{"formula": "Pn-3m Cu2O(110) on Fm-3m HfN(100)", "xc": "ML-r²SCAN+rVV10", "remark": "this method failed a lab check", "W_sep [J/m²]": 2.81}
{"formula": "amorphous Ni0.23Y0.14B0.63", "xc": "ML-r²SCAN", "remark": "a learned potential made the glass", "mass density [g/cm^3]": 5.70}